Estimates from a network trained on simulations for known or invented materials (not calculations)

| compound | space group | system | method | VBM depth below vacuum [eV] |
|---|---|---|---|---|
| GdSF(10-11) surface | P63/mmc | from the bulk band edges | ML-r2SCAN | 6.47 |
| Ni2V2O7(110) surface | C2/m | from the bulk band edges | ML-HSE06 | 8.39 |
| Sr2InO3F(001) surface | P4/nmm | from the bulk band edges | ML-HSE06 | 4.65 |
| Sr3Mg2Cu2Sb4(10-10) surface | P-3m1 | from the bulk band edges | ML-HSE06 | 2.58 |
| ZnMn2S3(100) surface | Cmc21 | from the bulk band edges | ML-r²SCAN+rVV10 | 6.32 |
| ordered Hg0.25Zn0.75Te(001) surface | P-4m2 | from the bulk band edges | ML-r²SCAN+rVV10 | 4.97 |
| SrZn15Si8O32 | P1 | (-211) surface, from the bulk band edges | ML-r2SCAN | 7.16 |
| SrO3(010) surface | Aea2 | from the bulk band edges | ML-r²SCAN+rVV10 | 4.93 |
| Sr2W2O7(11-2) surface | C2/c | from the bulk band edges | ML-r²SCAN+U | 4.04 |
| Cd3(BO3)2(001) surface | P-1 | from the bulk band edges | ML-r2SCAN | 6.19 |
| CaCrF6(01-12) surface | R-3 | from the bulk band edges | ML-HSE06 | 9.97 |
| SrMoO4(20-1) surface | C2/m | from the bulk band edges | ML-r2SCAN | 6.93 |
| Sr2ZrTiO6(001) surface | P4/mnc | from the bulk band edges | ML-HSE06 | 5.58 |
| YNpF6(0001) surface | R-3 | from the bulk band edges | ML-r²SCAN+U | 5.61 |
| Pt2GeSe6 | C2/m | (31-2) surface, from the bulk band edges | ML-HSE06 | 5.73 |
| Li2Cd5SiTe8(001) surface | I-4m2 | from the bulk band edges | ML-HSE06 | 5.21 |
| cubic ZrP2O7(111) surface | Pa-3 | from the bulk band edges | ML-HSE06 | 10.36 |
| Cr2FeSi6N12(121) surface | P2/c | from the bulk band edges | ML-r2SCAN | 5.31 |
| MgCrF6(2-1-12) surface | P312 | from the bulk band edges | ML-HSE06 | 10.70 |
| Sc5Zn5In5Te8Se12(011) surface | Imm2 | from the bulk band edges | ML-r2SCAN | 5.55 |
| BaIn2CoGe2O9(001) surface | P21 | from the bulk band edges | ML-HSE06 | 5.43 |
| Mg2NbN3(110) surface | C2/c | from the bulk band edges | ML-HSE06 | 4.36 |
| InHfNO6(110) surface | P42nm | from the bulk band edges | ML-HSE06 | 8.74 |
| Rb2ZnCl4(011) surface | P21/m | from the bulk band edges | ML-r²SCAN+rVV10 | 6.68 |
| CrF3(21-34) surface | R-3 | from the bulk band edges | ML-r²SCAN+U+rVV10 | 9.06 |
| CoVO4(001) surface | C2/m | from the bulk band edges | ML-HSE06 | 8.44 |
| Na3Pd2SbO6 | C2/m | (131) surface, from the bulk band edges | ML-r²SCAN+U | 4.48 |
| InBr2F12(1-10) surface | P-1 | from the bulk band edges | ML-HSE06 | 10.34 |
| Ba2Zn(PO4)2 | P21/c | (001) surface, from the bulk band edges | ML-HSE06 | 7.19 |
| Mg14NiVO16(100) surface | P4/mmm | from the bulk band edges | ML-r²SCAN+U | 2.72 |
| NaTi(CN2)2(110) surface | Pbcn | from the bulk band edges | ML-r2SCAN | 4.30 |
| SbBO4(103) surface | I41/amd | from the bulk band edges | ML-r2SCAN | 8.38 |